Zr₅TaZn₂InRu₇ [R3, No. 146]
functional: ML-r2SCAN
sunlight absorbed by an opaque piece: 45 %

Sc4Si7Ni6Pd2 [P-6m2]
functional: ML-r2SCAN
sunlight absorbed by an opaque piece: 46 %

Sr₂Ni₄Zn₅ [C2/m, No. 12]
functional: ML-r2SCAN
sunlight absorbed by an opaque piece: 37 %

Rb₃Eu₃Sn₂GeS₁₂ [P2₁, No. 4]
functional: ML-r2SCAN+rVV10
sunlight absorbed by an opaque piece: 85 %

Ho2ScMgC [P4/mmm]
functional: ML-r2SCAN
sunlight absorbed by an opaque piece: 53 %

Zr₄SiC₂H [P6̄m2, No. 187]
functional: ML-r2SCAN
sunlight absorbed by an opaque piece: 47 %

RhPt3B2 [C2/m]
functional: ML-r2SCAN
sunlight absorbed by an opaque piece: 40 %

Nb15Rh [Cmmm]
functional: ML-r2SCAN
sunlight absorbed by an opaque piece: 30 %

Ba₂MgPd₂ [Immm, No. 71]
functional: ML-r2SCAN
sunlight absorbed by an opaque piece: 46 %

Mg₅Ta₅ZnPd₂ [P4/mmm, No. 123]
functional: ML-r2SCAN
sunlight absorbed by an opaque piece: 35 %

ordered SrAg₂Ga₀.₅Al₁.₅ [P4̄m2, No. 115]
functional: ML-r2SCAN
sunlight absorbed by an opaque piece: 26 %

HoMnPS [P4/nmm]
functional: ML-r2SCAN+rVV10
sunlight absorbed by an opaque piece: 62 %